compound, functional, remark, ΦBn [eV]
V₃Ir–β-Ga₂O₃(100) interface, ML-r2SCAN with HSE06 band edges, this method failed a lab check, 0.3
PtIn2 on β-Ga2O3(100), ML-r2SCAN with HSE06 band edges, this method failed a lab check, 0.5
Pt₃Sn–GaAs(110) interface, ML-r2SCAN with HSE06 band edges, this method failed a lab check, 0.7
InP₃–AlN(0001) interface, ML-r2SCAN with HSE06 band edges, this method failed a lab check, 2.2
Nb₂Se₃–GaN(000-1) interface, ML-r2SCAN with HSE06 band edges, this method failed a lab check, 1.4
ErPt3 on Ge(110), ML-r2SCAN with HSE06 band edges, this method failed a lab check; 4f levels left out, 0.6
TaRu–In₂AsP(110) interface, ML-r2SCAN with HSE06 band edges, this method failed a lab check, -0.1
NbIr–GaN(000-1) interface, ML-r2SCAN with HSE06 band edges, this method failed a lab check, 0.6
ScGa–Cd₂SeTe(001) interface, ML-r2SCAN with HSE06 band edges, this method failed a lab check, -0.1
Co₂Si–GaN(0001) interface, ML-r2SCAN with HSE06 band edges, this method failed a lab check, 1.0
Y₂In–AlN(0001) interface, ML-r2SCAN with HSE06 band edges, this method failed a lab check, 2.4
NiGa on AlP(110), ML-r2SCAN with HSE06 band edges, this method failed a lab check, 0.8